Estimates from a network trained on simulations for real and hypothetical materials (not calculations):

[ML-r²SCAN] In4LaRh2Y [Amm2, no. 38]: RMS Fermi velocity = 5.0 ×10⁵ m/s